- SrCaInAg (space group P4/mmm, No. 123): ML-r2SCAN meta-GGA interband imaginary permittivity ε″ at 2 eV 8.2
- Ca2Zn7GeIr2Pt (space group C2/m, No. 12): ML-r2SCAN meta-GGA rms electron group velocity at EF 5.02 ×10⁵ m/s
- In2PtSi (space group P6_3/mmc, No. 194): ML-r2SCAN meta-GGA elastic stiffness constant C33 138 GPa
- TlPuCl6 (space group R-3): ML-r²SCAN+U electron effective mass along c 12.5 mₑ
- CaSn3Se4 (space group Pm, No. 6): ML-r²SCAN+rVV10 longitudinal sound velocity 3.44 km s⁻¹
- CNI (space group R-3m, No. 166), 300 K: ML-r²SCAN+rVV10 median mean free path of heat carriers 11.7 nm
- K2TcI6 (space group P2_1/c, No. 14): ML-r²SCAN+rVV10 and HSE06 largest ωLO among the polar modes 203 cm^-1
- Sr7ThMg36Pd14Pb (space group P312, No. 149), (10-12) facet: ML-r2SCAN meta-GGA mean tensile surface stress (τ11 + τ22)/2 0.40 N/m